Predictions of a model fitted to DFT for real and hypothetical materials (not calculations).

an ML model of a learned potential gives glassy As₇Ge₅Si₆Te₈₂ a density (d) of 5.39 g/cc. an ML model of a learned potential predicts that glassy As₃₅Ge₂₃Se₇Te₃₅ has a density (d) of 5.00 g/cc. an ML model of a learned potential gives amorphous Si20Ge19S61 a density (d) of 2.22 g/cc. an ML model of a learned potential gives amorphous Ge19Si9Se39Te33 a density (d) of 4.37 g/cc. an ML model of a learned potential predicts that glassy Se₃₆Si₁₈Te₄₆ has a density (d) of 4.36 g/cc. an ML model of a learned potential gives non-crystalline 82.5SiO$_2$·13Al$_2$O$_3$·4.5TiO$_2$ a density (d) of 2.28 g/cc. an ML model of a learned potential gives glassy Si₀.₅₁Y₀.₂₈Sc₀.₁₁La₀.₁OxNy (N/(N+O) = 0.11) a density (d) of 3.89 g/cc. an ML model of a learned potential predicts that glassy As₃₂Ga₁₅Ge₂₁S₁₉Te₁₃ has a density (d) of 4.55 g/cc. an ML model of a learned potential gives glassy Si₀.₄₁Al₀.₃₁La₀.₂₈O₁.₇₀₅ a density (d) of 3.73 g/cc. an ML model of a learned potential gives amorphous As76Al24 oxynitride with 26% N a density (d) of 3.83 g/cc. an ML model of a learned potential gives glassy Y₀.₅₇Si₀.₄₃OxNy (N/(N+O) = 0.32) a density (d) of 4.31 g/cc. an ML model of a learned potential predicts that glassy Ga₉Ge₂₀S₂₉Si₂₃Te₁₉ has a density (d) of 3.56 g/cc.